crystal; symmetry; system; method; remark; result
K₂SeO₄(001) (Pnma) with a WS₂(0001) (P6₃/mmc) overlayer; -; -; ML-r2SCAN+rVV10 with HSE06 band edges; -; hole barrier from WS₂ into K₂SeO₄ 1.60 eV
MgGeP₂; No. 122; Al_Mg; ML-HSE; further charges may be stable; (0/1-) thermodynamic transition level above the valence band edge 2.11 eV
Ca₃BaGe₂; No. 26; -; ML-r²SCAN; without LO-TO splitting; highest phonon wavenumber at q = 0 (without LO–TO splitting) 208 1/cm
TlY₃O₆; No. 65; -; ML-GGA-PBEsol; -; shear modulus G 52 GPa
Ir₁₂Ag₅Cu₄Zn₂Al₃₉(100) surface; No. 10; -; an ML model of the study of adsorption in HSE06 (starting from r2SCAN's structures); -; E_ad of H using HSE06 -0.45 eV
LaLuO3; R-3; -; ML-r²SCAN; -; estimated band gap 4.47 eV
GaCu₅La₂; No. 63; -; ML-r²SCAN; -; ω_p 3.09 eV
solid solution of yttrium in molybdenum at a temperature of 750 K; -; -; ML-r²SCAN; -; free energy of solute segregation to grain boundaries -1.42 eV
HfMn2Cu2C4; P-3m1; -; ML-HSE; -; estimated band gap 0.00 eV
Zr₅Ti₂Si₂Tc; No. 65; -; ML-r²SCAN; -; ΔH_f -0.51 eV atom⁻¹
NaBr(100) (Fm3̄m) covered by Co(111) (Fm3̄m); -; -; ML-r2SCAN+rVV10 with HSE06 band edges; this method failed a lab check; n-type SBH 1.87 eV
Mn₂U₂C₃(001) surface; No. 12; -; ML-r²SCAN; -; surface energy γ 1.77 J/m2
NaRhCr₂O₈; No. 12; -; ML-r²SCAN; -; ΔH_f -1.69 eV atom⁻¹
amorphous Mg₀.₅₄Y₀.₄₆O₀.₆₈N₀.₃₇; -; -; an ML model of a learned potential; -; mass density ρ_m 4.10 g/cc
NaInGeS3; P21/m; Na vacancy; ML-HSE; further charges may be stable; (0/1-) thermodynamic transition level above the valence band edge 0.10 eV
PdVTiC; No. 164; -; ML-r2SCAN, quasi-harmonic to first order; -; average linear CTE at room temperature (r2SCAN) 8.4 ×10⁻⁶ K⁻¹